Approximate values: calculated results with some random noise added.

Here the interface segregation energy with respect to a bulk-like site in Si0.75Ge0.25 for As substituting for Ge or Si at the Si0.75Ge0.25/Si(110) heterointerface (at a coverage of 1.19 × 10¹⁴ atoms cm⁻²) (remark: the alloy is an ordered stand-in) is given by approximate r²SCAN as about 0.02 eV.
In this work, the metastable (3-/2-) level relative to the valence band maximum for Ge on La's site next to N on O's site in hexagonal La2O3 (P-3m1) (remark: the host may rearrange around Ge_La–N_O(-2)) at the approximate r²SCAN level is 4.1 eV.
Estimated E_seg (from bulk Si) for the Si0.5Ge0.5/Si(110) heterojunction with O incorporated interstitially at the interface (at a coverage of 0.6 × 10¹⁴ atoms cm⁻²) (remark: the alloy is an ordered stand-in) (approximate r²SCAN): -0.2 eV.
The approximate r²SCAN result for the intergranular segregation free energy of gallium in titanium at 750 K is -0.33 eV.
In this work, the change in electron Schottky barrier height for sample 4 of the contact of amorphous Ti0.33(Si,Ge)0.67 on Si0.5Ge0.5 with Ge replaced by Se at plane 4, site 3 (1 Ge and 3 Si neighbours) at the approximate r²SCAN (Ansatz, on VASP's structure) level is -0.5 eV.
Note on Cu_i at the In0.5Al0.5As/In0.5Ga0.5As(001) heterointerface (at a coverage of 1.44 × 10¹⁴ atoms cm⁻²): E(interstitial in In0.5Ga0.5As bulk) − E(main interface site) with approximate HSE is about -0.14 eV.
What does approximate r²SCAN+rVV10 with HSE06 band edges give for the conduction band offset Ec(top layer) − Ec(bottom layer) of a PtSSe/platinum diselenide heterobilayer? 0.22 eV.
Entry for Be_Al, Be_Ga or Be_In at the In0.5Al0.5P/In0.5Ga0.5P(001) interface (at a coverage of 1.55 × 10¹⁴ atoms cm⁻²): approximate r²SCAN interface segregation energy with respect to a bulk-like site in In0.5Ga0.5P = 0.03 eV.
The short answer is that the approximate HSE binding energy of the complex (isolated defects minus complex) for As_C^× + Ge_C^× + e⁻ → (As_C–Ge_C)′ for germanium at a substitutional site paired with arsenic at a substitutional site (Ge_C–As_C) in cubic diamond (C) (remark: As_C–Ge_C(-1) has rearranged away from the named sites; the host may rearrange around As_C–Ge_C(-1)) is -0.2 eV.
The predicted vacancy formation energy (Evf) for diffusion of rhodium-site indium via rhodium vacancies in Rh, using approximate r²SCAN, is about 1.5 eV.
Density functional theory with approximate HSE puts the binding energy of the complex (isolated defects minus complex) for neutral defects for a hydrogen interstitial paired with fluorine incorporated on the nitrogen sublattice (H_i–F_N) in GaN at about 3.01 eV.
Result for molybdenum incorporated on the indium sublattice paired with hafnium incorporated on the indium sublattice (Mo_In–Hf_In) in bixbyite In2O3 (Ia-3, #206), approximate HSE level, binding energy of the complex (isolated defects minus complex) for Hf_In^• + Mo_In^• → (Hf_In–Mo_In)^••: -0.02 eV.
With exchange and correlation described by approximate HSE, the binding energy of the complex (isolated defects minus complex) for neutral defects for Si on In's site next to interstitial H in CuAu-I ordered InGaAs2 (P-4m2, an ordered alloy) is about 0.67 eV.
Based on approximate r²SCAN, the E_seg (from bulk Si) for the Si0.75Ge0.25/Si(110) heterojunction with O incorporated interstitially at the interface (at a coverage of 1.19 × 10¹⁴ atoms cm⁻²) (remark: the alloy is an ordered stand-in) is estimated at about -0.2 eV.
If you need the energy to move the dopant from the silicon interior to the Si0.5Ge0.5 interior for the Si0.5Ge0.5/Si(111) heterojunction with Na incorporated interstitially at the interface (at a coverage of 1.95 × 10¹⁴ atoms cm⁻²) (remark: the alloy is an ordered stand-in), approximate HSE gives about -0.21 eV.
